ML-r2SCAN+rVV10 gives a cubic Mo3Ga(111)/monoclinic tantalum pentoxide (110) junction (remark: this method failed a lab check) a work of separation W_sep of 2.24 J m-2.